{"formula": "interface of InAsP (93.75% P) with germanium, (001) orientation, at the in-plane lattice constant of GaSb", "xc": "ML-HSE06 + spin-orbit coupling", "remark": "this method failed a lab check", "valence-band offset (InAs0.0625P0.9375 minus Ge) [eV]": -0.93}
{"formula": "Li3InGa2Ge5 (110) surface", "sg": "F-43m, #216", "xc": "ML-r2SCAN+rVV10", "work function [eV]": 4.04}
{"formula": "double perovskite Sr2CaWO6", "sg": "P21/c, #14", "case": "lanthanum atom occupying a strontium lattice site", "xc": "ML-r2SCAN with HSE06 band edges", "remark": "further charges may be stable", "charge-state transition level (0/+) referenced to the VBM [eV]": 3.92}
{"formula": "Hf3ZnGaF12 (110) surface", "sg": "P42/mnm, #136", "xc": "ML-r2SCAN meta-GGA", "ionisation energy [eV]": 4.50}
{"formula": "YTi2N3", "sg": "Pmma, #51", "xc": "ML-PBEsol + spin-orbit coupling", "electron-phonon resistivity at 300 K [micro-ohm cm]": 45.4}
{"formula": "platinum (Pt)", "sg": "I-43m, #217", "case": "Si as a dilute alloying solute", "xc": "ML-r2SCAN meta-GGA", "heat of solution ΔH_sol from the pure element [eV]": -1.66}
{"formula": "Y4Hf4Ir2O17", "sg": "P42/m, #84", "xc": "ML-r2SCAN meta-GGA", "electronic contribution to the dielectric constant from r2SCAN": 5.16}
{"formula": "K2ZnO2", "sg": "I4/mmm", "xc": "ML-r2SCAN meta-GGA", "ε(0)": 6.54}
{"formula": "ordered Mg2Ge0.5Si0.5", "sg": "P4/mmm, #123", "case": "temperature: 300", "xc": "ML-r2SCAN meta-GGA", "average lattice thermal conductivity κL at 300 K without isotope scattering (Boltzmann transport equation, r2SCAN) [W/m-K]": 8.7}
{"formula": "Ca0.9Al0.1O1.05/indium phosphide insulator-semiconductor interface", "xc": "ML-r2SCAN with hybrid band edges", "remark": "a learned potential made the glass; this method failed a lab check", "ΔEc (barrier for electrons) [eV]": 2.15}
{"formula": "Ca2NiRuGe2", "sg": "P-4m2, #115", "xc": "ML-r2SCAN meta-GGA", "estimated band gap Eg [eV]": 0.00}
{"formula": "interface of InGaAs (56.25% In) with In0.75Ga0.25As0.1875P0.8125, (110) orientation, at the in-plane lattice constant of InSb", "xc": "ML-HSE06 + spin-orbit coupling", "remark": "this method failed a lab check", "conduction-band offset (In0.75Ga0.25As0.1875P0.8125 minus In0.5625Ga0.4375As) [eV]": 0.28}
{"formula": "melt-quenched amorphous Hf59C7N34 (at.%, 2.618 g/cm3)", "xc": "ML-r2SCAN+rVV10", "remark": "a learned potential made the glass", "E [GPa]": 218}
{"formula": "SrY2SnTe2", "sg": "P-3m1", "case": "(10-10) surface", "xc": "ML-r2SCAN meta-GGA", "surface formation energy [J m-2]": 0.73}
{"formula": "Li3PaO4", "sg": "C2/c, #15", "case": "Li–Pa antisite pair, charge: 0", "xc": "ML-r2SCAN meta-GGA", "E_f (close antisite pair) [eV]": 2.03}
{"formula": "MoIn2SiO8", "sg": "I-42m, #121", "xc": "ML-r2SCAN meta-GGA", "estimated band gap Eg [eV]": 2.43}